compound & space group & functional & remark & highest phonon wavenumber at q = 0 (without LO–TO splitting) [cm-1] \\
\hline
Zn$_{6}$Co$_{2}$RePt$_{2}$ & P6$_{3}$/mmc & ML-r²SCAN & without LO-TO splitting & 262 \\
LiGaSe$_{2}$ & Pmc2$_{1}$ & ML-r2SCAN+rVV10 & without LO-TO splitting & 375 \\
Sr$_{6}$Re$_{2}$ON$_{6}$ & R$\bar{3}$ & ML-r²SCAN & without LO-TO splitting & 864 \\
Mg$_{30}$TiVO$_{32}$ & P4/mmm & ML-r2SCAN+U & without LO-TO splitting & 658 \\